Estimates only: a machine-learned model predicted what each named method would give, and no value below is a calculation or measurement. Some random noise has been added.

The ML-predicted HSE06 number for the binding energy (> 0 is attractive) for neutral pair from neutral constituents of Se on S's site next to Si on S's site in zinc-blende ZnS (F-43m) is 0.5 eV.
Next is a pair made of an interstitial W atom and Si-site Mg in hafnium orthosilicate (I4_1/amd, #141), where ML-predicted HSE06 puts the complex binding energy (neutral defects, energy cost of separating the pair) at 7.9 eV.
Result for the (Pt_i + Te_O) complex in alpha-alumina (R-3c, no. 167), ML-predicted HSE06 level, E_b (positive if bound) for neutral defects: about 1.8 eV.
If ML-predicted HSE06 is used for Ba on Mo's site next to Nb on Mo's site in 2H-MoS2 (P63/mmc), the resulting binding energy (positive if they attract) (between neutral defects) is about 0.75 eV.
As for Se on O's site next to Si on Sn's site in rutile SnO2 (P42/mnm), the binding energy of the complex (isolated defects minus complex) for neutral pair from neutral constituents with ML-predicted HSE06 comes out at 0.65 eV.
Using ML-predicted HSE06, we find that the E_b (positive = bound) for neutral pair from neutral constituents for the S_i-Co_i associate in 2H-WSe2 is about 0.64 eV.
As for V_O–Pd_Al in θ-aluminum oxide, the binding energy (positive if they attract) (between neutral defects) with ML-predicted HSE06 comes out at about 1.98 eV.
Checked the ML-predicted HSE06 association energy for neutral defects (positive = bound) for the vacancy-Na pair (v(B)–Na(i)) in cubic BAs (F-43m, cubic) and got 3.3 eV.
The value we adopt for the ML-predicted HSE06 binding energy E$_b$ for neutral pair from neutral constituents (> 0 is attractive) of the Co$_\text{i}$–Va$_\text{P}$ center in zincblende gallium monophosphide (F$\bar{4}$3m) is 2.38 eV.
We report the ML-predicted HSE06 pair binding energy (neutral pair from neutral constituents, positive if bound) for the Na_{i}–Ag_{Ca} complex in fluorite CaF2 as 6.8 eV.
According to ML-predicted HSE06, the complex binding energy (isolated defects minus complex) for neutral defects for a substitutional Cd impurity at the Si site next to a substitutional H impurity at the N site in β-Si3N4 equals about 3.9 eV.
This section concerns Pt replacing Cd paired with Fe in an interstitial position in CdTe (cadmium telluride), whose pairing energy for neutral pair from neutral constituents (energy cost of separating the pair) in ML-predicted HSE06 is about 1.4 eV.
Turning to a vacancy of Hf next to B on Hf's site in monoclinic HfO2 (P21/c), the ML-predicted HSE06 binding energy (positive if they attract) (between neutral defects) amounts to -0.1 eV.
